{"formula": "PbSnO3/Sr0.5Ca0.5ZrO3 interface (substrate: AgSbO3(001))", "xc": "an ML model of a dielectric-dependent hybrid + spin-orbit coupling", "remark": "this method failed a lab check", "valence band lineup (first layer measured from the second layer) [eV]": 0.96}
{"formula": "β-Al1.25In0.5Ga0.25O3/β-Al0.5In0.5GaO3 on β-Al0.5Ga1.5O3(−201)", "xc": "an ML model of a dielectric-dependent hybrid + spin-orbit coupling", "remark": "this method failed a lab check", "valence band lineup (first layer measured from the second layer) [eV]": -0.31}